{"compound": "elpasolite Cs2LiCeCl6", "method": "ML-r2SCAN+U", "elastic anisotropy (universal index)": 0.4}